Machine-learning estimates, not calculations

Within ML-r2SCAN+rVV10, a PdTe(0001) (P63/mmc)/ZrTe(10-11) (P-6m2) junction is found to have a work of interfacial separation of 2.5 J m-2. Within ML-r2SCAN+rVV10, a ScPt(110) (Pm-3m)/BaAgSb(11-20) (P63/mmc) junction (remark: this method failed a lab check: work of separation) is found to have a work of interfacial separation of 1.4 J m-2. a Zn2SiO4(11-20) (R-3)/Bi4Si3O12(110) (I-43d) junction was studied in ML-r2SCAN+rVV10, where its work of interfacial separation equals 1.24 J m-2. a MgF2(100) (P42/mnm)/PbSb2O6(10-11) (P-31m) junction was studied in ML-r2SCAN+rVV10, where its work of interfacial separation equals 0.66 J m-2. Within ML-r2SCAN+rVV10, a NdPt2(100) (Fd-3m)/ZrGe2(001) (Cmcm) junction is found to have a work of interfacial separation of 2.72 J m-2. an Au(100) (Fm-3m)/CuGaS2(110) (I-42d) junction was studied in ML-r2SCAN+rVV10 (remark: this method failed a lab check: work of separation), where its work of interfacial separation equals 1.14 J m-2. a GdTaO4(001) (P2/c)/TmN(100) (Fm-3m) junction was studied in ML-r2SCAN+rVV10, where its work of interfacial separation equals 1.17 J m-2. a Ti2AlN(10-10) (P63/mmc)/HfH2(112) (I4/mmm) junction was studied in ML-r2SCAN+rVV10, where its work of interfacial separation equals 1.7 J m-2. C2 Ni5Ge3(110) on Pm-3m HfRu(100) was studied in ML-r2SCAN+rVV10, where its work of interfacial separation equals 4.45 J m-2. a Ti3B4(001) (Immm)/Au(111) (Fm-3m) junction was studied in ML-r2SCAN+rVV10, where its work of interfacial separation equals 3.2 J m-2. a LaRu2(111) (Fd-3m)/LaRh2(111) (Fd-3m) junction was studied in ML-r2SCAN+rVV10, where its work of interfacial separation equals 3.33 J m-2. Within ML-r2SCAN+rVV10, a NdCd(110) (Pm-3m)/Sr3V2O8(01-12) (R-3m) junction (remark: this method failed a lab check: work of separation) is found to have a work of interfacial separation of 1.54 J m-2. a SrIn2P2(0001) (P63/mmc)/ZnPtF6(01-12) (R-3) junction was studied in ML-r2SCAN+rVV10, where its work of interfacial separation equals 1.23 J m-2. Within ML-r2SCAN+rVV10, Sc(0001)/MoB2(10−14) (remark: this method has passed no lab check, and failed one on pairs that react) is found to have a work of separation (WoS) of 4.25 J m-2. Within ML-r2SCAN+rVV10, an YGe(111) (Cmcm)/Co2MnSn(100) (Fm-3m) junction is found to have a work of interfacial separation of 3.16 J m-2. a Pd3S(001) (Cmcm)/NbB2(10-11) (P6/mmm) junction was studied in ML-r2SCAN+rVV10, where its work of interfacial separation equals 2.96 J m-2. Within ML-r2SCAN+rVV10, P42/mnm TaO2(100) on Fm-3m NbN(100) is found to have a work of interfacial separation of 1.33 J m-2. a ScRh3(111) (Pm-3m)/AgLaOS(001) (P4/nmm) junction was studied in ML-r2SCAN+rVV10 (remark: this method failed a lab check: work of separation), where its work of interfacial separation equals 2.05 J m-2. Within ML-r2SCAN+rVV10, a GeO2(110) (P42/mnm)/Zn2SnO4(001) (Imma) [spinel (100)] junction is found to have a work of interfacial separation of 1.4 J m-2. a Mg2Sn(111) (Fm-3m)/As2Te3(001) (C2/m) junction was studied in ML-r2SCAN+rVV10, where its work of interfacial separation equals 0.63 J m-2. Within ML-r2SCAN+rVV10, Ba(110) on MoSi2(110) (molybdenum disilicide structure) (remark: this method has passed no lab check, and failed one on pairs that react) is found to have a work of separation (WoS) of 1.85 J m-2. a HfB2(0001) (P6/mmm)/YSi2(11-20) (P6/mmm) junction was studied in ML-r2SCAN+rVV10, where its work of interfacial separation equals 3.5 J m-2. a ZrIr3(100) (Pm-3m)/LiGa(100) (Fd-3m) junction was studied in ML-r2SCAN+rVV10, where its work of interfacial separation equals 3.95 J m-2. an ErMg(110) (Pm-3m)/Na3OCl(110) (Pm-3m) junction was studied in ML-r2SCAN+rVV10 (remark: this method failed a lab check: work of separation), where its work of interfacial separation equals 1.08 J m-2.